Output of a DFT surrogate for materials that may not exist (not simulated directly).

[ML-r2SCAN] CaCsInO₃ (space group Cmcm): elastic constant (C66) = 25.7 GPa
[ML-r2SCAN] CoRu5Ga6 (space group Immm): elastic constant (C66) = 113.2 GPa